Approximate values from a learned model for possibly hypothetical materials (not first-principles results)

Calculations on Re4As6Se3 (space group R3m) with ML-r2SCAN+D4 yield a bulk modulus of 121 GPa.
With an ML model of a dielectric-dependent hybrid+SOC, we obtain for KTaO3/Ca0.5Pb0.5Zr0.5Hf0.5O3 on LaScO3(001) (remark: this method failed a lab check) a hole barrier from the first layer into the second of -1.0 eV.
With ML-r2SCAN+rVV10, we obtain for I41/a SrZnF4(001) on Pbca HfO2(010) (remark: this method failed a lab check) a work of separation of 2.2 J/m².
With ML-DFT-r2SCAN, we obtain for B dissolved in Pd at 400 K a free energy of segregation to grain boundaries of -0.4 eV.
With ML-DFT-r2SCAN, we obtain for the (10-17) facet of KAl3SnP4 (space group R3m) a surface energy of 0.8 J/m2.
Calculations on AlCdSiSbH2O8 (space group P-1) with ML-DFT-r2SCAN yield an estimated band gap of 3.4 eV.
With ML-r2SCAN+rVV10, we obtain for a-In–Si–Ga–Ge–O (16 at.% In, 8.9 at.% Si, 6.7 at.% Ga, 5.6 at.% Ge and 62.9 at.% O) (remark: a learned potential made the glass) a density of 5.1 g/cm³.
With ML-r2SCAN+rVV10, we obtain for 1L InSe/Td-MoTe2 a unrelaxed work of separation of 0.2 J/m².
With ML-r2SCAN+U, we obtain for Ba8GdYCr6O24 (space group I-4) a mean electron mass of 9 m_e.
With ML-DFT-r2SCAN, we obtain for α-Ga2O3(0001) contacted by Hf5Ge3 an interface energy of -3.6 J/m².
With ML-DFT-r2SCAN, we obtain for VZn4Pt3O12 (space group Cc) a bulk modulus of 190 GPa.
With ML-DFT-r2SCAN, we obtain for Zr13Ti13Se14S14 (space group Pmn21) an energy of formation of -1.6 eV/atom.